Machine-learning estimates, not calculations

MgTa2O6(101) [P42/mnm] on a ZnCN2(110) [I-42d] substrate was studied in ML-estimated r²SCAN+rVV10, where its work of separation equals 0.6 J/m².
W(110) [Im-3m] on a SnSe2(0001) [P-3m1] substrate was studied in ML-estimated r²SCAN+rVV10 (remark: this method failed a lab check: work of separation), where its work of separation equals 3.11 J/m².
PaAs2(001) [P4/nmm] on a SrNbO3(101) [Pnma] substrate was studied in ML-estimated r²SCAN+rVV10, where its work of separation equals 1.79 J/m².
Within ML-estimated r²SCAN+rVV10, ZrTe2(0001) [P-3m1] on a Zr5Te6(10-10) [P-3m1] substrate is found to have a work of separation of 0.29 J/m².
Within ML-estimated r²SCAN+rVV10, Ba(110) on a Ta3N5(011) (pseudobrookite structure) substrate (remark: this method failed its lab check) is found to have a work of separation of 1.97 J/m².
AgAlSe2(110) [I-42d] on a La2Si2O7(001) [P21/c] substrate was studied in ML-estimated r²SCAN+rVV10, where its work of separation equals 0.95 J/m².
Within ML-estimated r²SCAN+rVV10, Si(111) [Fd-3m] on a CaHBr(001) [P4/nmm] substrate is found to have a work of separation of 0.3 J/m².
Nb(110) [Im-3m] on a Co2FeAl(100) [Fm-3m] substrate was studied in ML-estimated r²SCAN+rVV10, where its work of separation equals 5.24 J/m².
Within ML-estimated r²SCAN+rVV10, Ru7B3(0001) [P63mc] on a Tl(0001) [P63/mmc] substrate is found to have a work of separation of 2.68 J/m².
Within ML-estimated r²SCAN+rVV10, NdRhO3(011) [Pnma] on an YPO4(110) [I41/amd] substrate is found to have a work of separation of 1.47 J/m².
TmAu(110) [Pm-3m] on a W5Si3(110) [I4/mcm] substrate was studied in ML-estimated r²SCAN+rVV10, where its work of separation equals 3.2 J/m².
Within ML-estimated r²SCAN+rVV10, W(100) [Im-3m] on a Mo2GaC(10-10) [P63/mmc] substrate is found to have a work of separation of 4.23 J/m².
Hf2Si(101) [I4/mcm] on a SrGa4(103) [I4/mmm] substrate was studied in ML-estimated r²SCAN+rVV10, where its work of separation equals 2.52 J/m².
Lu(0001) [P63/mmc] on a Ca(100) [Fm-3m] substrate was studied in ML-estimated r²SCAN+rVV10, where its work of separation equals 1.61 J/m².
Within ML-estimated r²SCAN+rVV10, V2O5(001) [P21/m] on a ZnTe(110) [F-43m] substrate is found to have a work of separation of 0.47 J/m².
Within ML-estimated r²SCAN+rVV10, Y2C(0001) [R-3m] on a Li2Te(111) [Fm-3m] substrate (remark: this method failed a lab check: work of separation) is found to have a work of separation of 0.65 J/m².
Within ML-estimated r²SCAN+rVV10, R-3m KSmS2(0001) on P4/nmm Ba2OTe(001) is found to have a work of separation of 0.24 J/m².
Fm-3m DyH2(110) on I41/a SrMoO4(112) was studied in ML-estimated r²SCAN+rVV10 (remark: this method failed a lab check: work of separation), where its work of separation equals 1.25 J/m².
Cmcm BaPd(010) on P63/mmc Cd(10-10) was studied in ML-estimated r²SCAN+rVV10, where its work of separation equals 1.24 J/m².
Within ML-estimated r²SCAN+rVV10, ZrN(100) [Fm-3m] on a PtIn2(111) [Fm-3m] substrate is found to have a work of separation of 1.43 J/m².
La(111) on a BeO(11−20) (wurtzite structure) substrate was studied in ML-estimated r²SCAN+rVV10 (remark: this method failed a lab check: a work of adhesion's change between two substrates), where its work of separation equals 1.02 J/m².
MnIr(112) [P4/mmm] on a ScSi(001) [Cmcm] substrate was studied in ML-estimated r²SCAN+rVV10, where its work of separation equals 3.78 J/m².
P63/mmc Cd(0001) on P63/m LaBr3(10-10) was studied in ML-estimated r²SCAN+rVV10 (remark: this method failed a lab check: work of separation), where its work of separation equals 0.28 J/m².
MgAu(110) [Pm-3m] on a TiTe2(0001) [P-3m1] substrate was studied in ML-estimated r²SCAN+rVV10, where its work of separation equals 0.88 J/m².
Within ML-estimated r²SCAN+rVV10, Ti2AlN(0001) [P63/mmc] on a VP(10-10) [P63/mmc] substrate is found to have a work of separation of 3.84 J/m².
Within ML-estimated r²SCAN+rVV10, Cu15Si4(110) [I-43d] on a LaZn(110) [Pm-3m] substrate is found to have a work of separation of 2.75 J/m².
Fm-3m NbN(100) on Pca21 HfO2(100) was studied in ML-estimated r²SCAN+rVV10 (remark: this method failed a lab check: work of separation), where its work of separation equals 2.14 J/m².
Within ML-estimated r²SCAN+rVV10, K(110) on a Mo2N(101) (anti-anatase structure) substrate (remark: this method has passed no lab check, and failed one on pairs that react) is found to have a work of separation of 1.37 J/m².
Within ML-estimated r²SCAN+rVV10, CuAu(101) on a SnO2(110) (rutile structure) substrate (remark: this method failed a lab check: a work of adhesion's change between two substrates) is found to have a work of separation of 1.42 J/m².
Within ML-estimated r²SCAN+rVV10, NbP(101) [I41md] on a BiInO3(010) [Pna21] substrate (remark: this method failed a lab check: work of separation) is found to have a work of separation of 2.38 J/m².
Within ML-estimated r²SCAN+rVV10, LaCd(111) [Pm-3m] on a PrHg(110) [Pm-3m] substrate is found to have a work of separation of 1.67 J/m².
TaSe3(001) [P21/m] on a Nb2Se3(10-1) [P21/m] substrate was studied in ML-estimated r²SCAN+rVV10, where its work of separation equals 0.64 J/m².